Every entry in this file is a machine-learned estimate of what the listed functional would return, not a calculated or measured result. Some random noise has been added.

Question: For a vacancy of Te next to C on Zn's site in ZnTe (F-43m), what is the complex binding energy (neutral pair from neutral constituents, energy released on pairing) in ML-estimated HSE06 hybrid DFT? Answer: 1.0 eV.
Property: neutral-pair binding energy; system: a complex of an adsorbed S atom and a single C adatom at nearest-neighbour separation in 1L WS$_2$; ML-estimated HSE06 hybrid DFT value: 1.1 eV.
Within the ML-estimated HSE06 hybrid DFT approximation, the binding energy (positive if they attract) (between neutral defects) for the complex formed by a P atom occupying an O lattice site and a Pd atom occupying an Al lattice site (P_O–Pd_Al) in θ-aluminum oxide takes the value about 1.61 eV.
Property: E_bind (positive means attraction) for neutral pair from neutral constituents; system: the Cl_i–Zr_i complex in Ga1 P1; ML-estimated HSE06 hybrid DFT value: 1.8 eV.
We consider the Ru_Si–Bi_O center in tetragonal ZrSiO4 (I41/amd), for which the ML-estimated HSE06 hybrid DFT binding energy (positive if they attract) (between neutral defects) is about 3.4 eV.
In the ML-estimated HSE06 hybrid DFT description of an adsorbed vanadium atom and an adsorbed Ta atom in adjacent positions in the 1L WSe$_2$ lattice, the defect binding energy (pair and separate parts all uncharged, positive means bound) is 2.4 eV.
For an Au–Ba defect pair (Au_Y–Ba_Y) in cubic yttrium oxide, the binding energy Eb (neutral defects, > 0 is attractive) expected from ML-estimated HSE06 hybrid DFT is about 0.71 eV.
According to ML-estimated HSE06 hybrid DFT, the E_bind (neutral defects, positive = bound) for Co on Ga's site next to interstitial Sc in zinc-blende GaP (F-43m) equals 1.91 eV.
Property: binding energy (positive if they attract) (between neutral defects); system: an interstitial carbon atom adjacent to a vanadium atom occupying a germanium lattice site in tetragonal GeO2; ML-estimated HSE06 hybrid DFT value: about 1.39 eV.
For the chromium-vacancy pair ($\mathrm{Cr_{Mg}}$–$\mathrm{V_{O}}$) in B1 magnesium oxide, the binding energy (isolated defects minus complex) for neutral pair from neutral constituents expected from ML-estimated HSE06 hybrid DFT is 1.4 eV.
Checked the ML-estimated HSE06 hybrid DFT binding energy (positive if they attract) (between neutral defects) for a tin atom occupying a boron lattice site adjacent to a tungsten atom occupying a boron lattice site in hexagonal boron nitride and got 1.89 eV.
The ML-estimated HSE06 hybrid DFT functional places the binding energy (positive if they attract) (between neutral defects) for the complex formed by interstitial Au and interstitial Cl in cubic BAs at 1.2 eV.
For a system consisting of interstitial B next to interstitial Zn in cubic Y2O3 (Ia-3), the ML-estimated HSE06 hybrid DFT binding energy for neutral pair from neutral constituents (> 0 is attractive) is about 1.3 eV.
Based on ML-estimated HSE06 hybrid DFT, the pair binding energy (neutral defects, > 0 is attractive) for the ($\mathrm{Cu_{C}}$ + $\mathrm{Mn_{i}}$) complex in C (Fd$\bar{3}$m) is estimated at 5.37 eV.
The ML-estimated HSE06 hybrid DFT number for the E_bind (> 0 is attractive) for neutral defects of the iron–antimony complex (Fe_Si–Sb_Si) in β-silicon nitride (P6_3/m) is 4.42 eV.
